# Approximate values from a learned model for known or invented materials (not first-principles results)

formula  method  remark  electron barrier [eV]
Zn(0001)/monolayer HfSe$_{2}$  ML-r2SCAN+rVV10 with HSE06 band edges  this method failed a lab check  0.22
Sn(100)/monolayer MoSi$_{2}$N$_{4}$  ML-r2SCAN+rVV10 with HSE06 band edges  this method failed a lab check  0.44
Ag(100)/monolayer InSe  ML-r2SCAN+rVV10 with HSE06 band edges  this method failed a lab check  0.12
Fe(110)/monolayer WSSe (S side down)  ML-r2SCAN+rVV10 with HSE06 band edges  this method failed a lab check  0.64
Mo(110)/monolayer MoSe$_{2}$  ML-r2SCAN+rVV10 with HSE06 band edges  this method failed a lab check  0.76
graphite/monolayer SnSe  ML-r2SCAN+rVV10 with HSE06 band edges  this method failed a lab check  1.34
monolayer Bi2Se3 on Tl(0001)  ML-r2SCAN+rVV10 with HSE06 band edges  this method failed a lab check  -0.89
monolayer Bi2Se3 on Al(110)  ML-r2SCAN+rVV10 with HSE06 band edges  this method failed a lab check  -0.85
Pt(110)/monolayer Bi$_{2}$Te$_{3}$  ML-r2SCAN+rVV10 with HSE06 band edges  this method failed a lab check  -0.45
ZrN(100)/monolayer TiS$_{3}$  ML-r2SCAN+rVV10 with HSE06 band edges  this method failed a lab check  0.10
Al(110)/monolayer SnO  ML-r2SCAN+rVV10 with HSE06 band edges  this method failed a lab check  1.63
graphite/monolayer Bi$_{2}$Se$_{3}$  ML-r2SCAN+rVV10 with HSE06 band edges  this method failed a lab check  -0.61
monolayer antimonene on Pt(111)  ML-r2SCAN+rVV10 with HSE06 band edges  this method failed a lab check  0.98
monolayer SnO on Ca2N  ML-r2SCAN+rVV10 with HSE06 band edges  this method failed a lab check  1.60
NbC(100)/monolayer MoSe$_{2}$  ML-r2SCAN+rVV10 with HSE06 band edges  this method failed a lab check  0.30
monolayer PdS2 on AuAl2(111)  ML-r2SCAN+rVV10 with HSE06 band edges  this method failed a lab check  0.65
Ag(111)/monolayer GaSe  ML-r2SCAN+rVV10 with HSE06 band edges  this method failed a lab check  0.59
TaC(100)/monolayer ZrSe$_{2}$  ML-r2SCAN+rVV10 with HSE06 band edges  this method failed a lab check  0.23
Al(110)/monolayer MoTe$_{2}$  ML-r2SCAN+rVV10 with HSE06 band edges  this method failed a lab check  0.45
ZrSiTe/monolayer ZrSe$_{3}$  ML-r2SCAN+rVV10 with HSE06 band edges  this method failed a lab check  0.41
monolayer α-In2Se3 (tetrahedral In down) on Cd(0001)  ML-r2SCAN+rVV10 with HSE06 band edges  this method failed a lab check  0.08
monolayer PtTe2 on NbC(100)  ML-r2SCAN+rVV10 with HSE06 band edges  this method failed a lab check  0.50
monolayer ZrNCl on Cd(10-10)  ML-r2SCAN+rVV10 with HSE06 band edges  this method failed a lab check  0.16
Pb(111)/monolayer MoTe$_{2}$  ML-r2SCAN+rVV10 with HSE06 band edges  this method failed a lab check  0.44